Surrogate-model predictions

Task: estimate the surrogate r²SCAN+rVV10 result for tetragonal Pb2ZrTiO6(100) [perovskite (110)] with a tetragonal Bi2OS2(001) overlayer.
Answer: ideal work of separation (W_sep) 0.74 J/m^2

Q: What does surrogate r²SCAN+rVV10 give for fluorite-type PtIn2(111) with a cubic Ba3SnO(111) overlayer?
A: The ideal work of separation (W_sep) is 1.59 J/m^2.

Q: What does surrogate r²SCAN+rVV10 give for P-3m1 Sc2C(0001) on F-43m GaN(111)A (remark: this method failed a lab check: work of separation)?
A: The ideal work of separation (W_sep) is 4.39 J/m^2.

Task: estimate the surrogate r²SCAN+rVV10 result for Fd-3m LuRh2(100) on I222 Ag2BaSnSe4(001) (remark: this method failed a lab check: work of separation).
Answer: ideal work of separation (W_sep) 2.43 J/m^2

Q: What does surrogate r²SCAN+rVV10 give for Fm-3m Pd(110) on P42/mnm Ti2N(110)?
A: The ideal work of separation (W_sep) is 5.66 J/m^2.

Q: What does surrogate r²SCAN+rVV10 give for Fm-3m Pd(100) on P-31m SrSb2O6(10-12) (remark: this method failed a lab check: work of separation)?
A: The ideal work of separation (W_sep) is 1.42 J/m^2.

Q: What does surrogate r²SCAN+rVV10 give for tetragonal ZrSiSe(001) with a cubic Ir(100) overlayer?
A: The ideal work of separation (W_sep) is 1.85 J/m^2.

Task: estimate the surrogate r²SCAN+rVV10 result for cubic Laves phase ScNi2(111) with a rhombohedral NiS(10-11) overlayer.
Answer: ideal work of separation (W_sep) 3.57 J/m^2

Task: estimate the surrogate r²SCAN+rVV10 result for cubic MgAl2O4(100) with a cubic Cu3Au(100) overlayer (remark: this method failed a lab check: work of separation).
Answer: ideal work of separation (W_sep) 1.35 J/m^2

Q: What does surrogate r²SCAN+rVV10 give for tetragonal FePt(101) with an α-Pt2Si(101) overlayer?
A: The ideal work of separation (W_sep) is 2.69 J/m^2.

Task: estimate the surrogate r²SCAN+rVV10 result for orthorhombic BaH2(001) with a rhombohedral CuAlO2(01-12) overlayer.
Answer: ideal work of separation (W_sep) 0.7 J/m^2

Q: What does surrogate r²SCAN+rVV10 give for cubic RhSi(100) with a cubic Cu3Au(100) overlayer?
A: The ideal work of separation (W_sep) is 3.14 J/m^2.

Task: estimate the surrogate r²SCAN+rVV10 result for hexagonal Sc2O2S(0001) with a CsCl-type YbPd(110) overlayer (remark: this method failed a lab check: work of separation).
Answer: ideal work of separation (W_sep) 1.04 J/m^2

Q: What does surrogate r²SCAN+rVV10 give for the Au(111)/Fe2P-structured Pd2Si(11−21) interface (remark: this method has passed no lab check, and failed one on pairs that react)?
A: The separation work is 2.26 J/m^2.

Q: What does surrogate r²SCAN+rVV10 give for tetragonal TmOI(001) with a face-centered cubic Ni(111) overlayer (remark: this method failed a lab check: work of separation)?
A: The ideal work of separation (W_sep) is 0.79 J/m^2.

Q: What does surrogate r²SCAN+rVV10 give for cubic GaP(110) with a trigonal BaMg2As2(0001) overlayer?
A: The ideal work of separation (W_sep) is 0.83 J/m^2.

Q: What does surrogate r²SCAN+rVV10 give for rock-salt MgO(100) with a tetragonal PrOCl(001) overlayer?
A: The ideal work of separation (W_sep) is 0.33 J/m^2.

Task: estimate the surrogate r²SCAN+rVV10 result for hexagonal Tb(0001) with a tetragonal TiGa3(112) overlayer.
Answer: ideal work of separation (W_sep) 2.84 J/m^2

Task: estimate the surrogate r²SCAN+rVV10 result for cubic Bi4Si3O12(110) with an A15 Nb3Te(110) overlayer (remark: this method failed a lab check: work of separation).
Answer: ideal work of separation (W_sep) 2.69 J/m^2

Q: What does surrogate r²SCAN+rVV10 give for P63/mmc Er(0001) on I41/amd MoB(001)?
A: The ideal work of separation (W_sep) is 3.76 J/m^2.

Task: estimate the surrogate r²SCAN+rVV10 result for C2/m AlNbO4(110) on Pn-3m Cu2O(110).
Answer: ideal work of separation (W_sep) 1.1 J/m^2

Q: What does surrogate r²SCAN+rVV10 give for Cmce Ga(100) on P21 Te2O5(100) (remark: this method failed a lab check: work of separation)?
A: The ideal work of separation (W_sep) is 2.36 J/m^2.

Q: What does surrogate r²SCAN+rVV10 give for cubic BP(110) with a cubic Li3Sb(100) overlayer?
A: The ideal work of separation (W_sep) is 1.03 J/m^2.

Q: What does surrogate r²SCAN+rVV10 give for tetragonal AgInSe2(101) with an orthorhombic Cu2SnTe3(121) overlayer (remark: this method failed a lab check: work of separation)?
A: The ideal work of separation (W_sep) is 0.55 J/m^2.